* LaTaO4 (space group P2/c), O vacancy: ML-r2SCAN with HSE06 band edges (remark: further charges may be stable) acceptor ionization energy (0/-) 5.01 eV
* Ba<sub>12</sub>Li<sub>2</sub>Mn<sub>3</sub>Ga<sub>2</sub>Si<sub>3</sub>Te<sub>14</sub> (space group P1, triclinic), Ga<sub>Mn</sub>: ML-DD-RSH-CAM (remark: further charges may be stable) acceptor ionization energy (0/-) 1.38 eV
* Na<sub>3</sub>AgO<sub>2</sub> (space group Ibam, orthorhombic), vanadium-for-Na substitution: ML-r2SCAN with HSE06 band edges (remark: further charges may be stable) acceptor ionization energy (0/-) 2.11 eV
* Na<sub>3</sub>BS<sub>3</sub> (space group Pnma, orthorhombic), N<sub>S</sub>: ML-r2SCAN with HSE06 band edges (remark: further charges may be stable) acceptor ionization energy (0/-) 1.80 eV
* olivine Mg<sub>2</sub>GeO<sub>4</sub>, Sn<sub>Mg</sub>: ML-DFT-HSE06 (remark: further charges may be stable) acceptor ionization energy (0/-) 5.33 eV
* Sr<sub>2</sub>ZnN<sub>2</sub> (space group I4/mmm, tetragonal), Cr<sub>Sr</sub>: ML-r2SCAN with HSE06 band edges (remark: further charges may be stable) acceptor ionization energy (0/-) 1.48 eV
* Fr2SrCdAt6 (space group P21/c), Ge on Fr's site: ML-r2SCAN+rVV10 with HSE06 band edges (remark: further charges may be stable) acceptor ionization energy (0/-) 1.53 eV
* OsTe2 (space group Pnnm), As on Te's site: ML-DFT-HSE06 (remark: further charges may be stable) acceptor ionization energy (0/-) 0.01 eV
* ZrSe<sub>3</sub> (space group P2<sub>1</sub>/m, monoclinic), As<sub>Se</sub>: ML-DD-RSH-CAM (remark: further charges may be stable) acceptor ionization energy (0/-) 0.58 eV
* NaBH4 (space group P42/nmc), Ni on Na's site: ML-DFT-HSE06 (remark: further charges may be stable) acceptor ionization energy (0/-) 6.18 eV
* Mg2Zn4Te3S3 (space group Cmc21), interstitial Zn: ML-r2SCAN+rVV10 with HSE06 band edges (remark: further charges may be stable) acceptor ionization energy (0/-) 2.38 eV
* Cu2BeGeTe2Se2 (space group C2), C on Te's site: ML-r2SCAN+rVV10 with HSE06 band edges (remark: further charges may be stable) acceptor ionization energy (0/-) 0.08 eV
* SSe (space group P1, triclinic), I<sub>Se</sub>: ML-r2SCAN+rVV10 with HSE06 band edges (remark: further charges may be stable) acceptor ionization energy (0/-) 1.13 eV
* HfO<sub>2</sub> (space group P4<sub>2</sub>/mnm, tetragonal), F<sub>O</sub>: ML-DFT-HSE06 (remark: further charges may be stable) acceptor ionization energy (0/-) 5.61 eV
* BaAu<sub>2</sub>O<sub>4</sub> (space group I4<sub>1</sub>/a, tetragonal), N<sub>O</sub>: ML-r2SCAN with HSE06 band edges (remark: further charges may be stable) acceptor ionization energy (0/-) 2.48 eV
* Zn<sub>3</sub>Sn<sub>2</sub>Ge<sub>3</sub>P<sub>6</sub> (space group I-43m, cubic), Te<sub>P</sub>: ML-DD-RSH-CAM (remark: further charges may be stable) acceptor ionization energy (0/-) 0.97 eV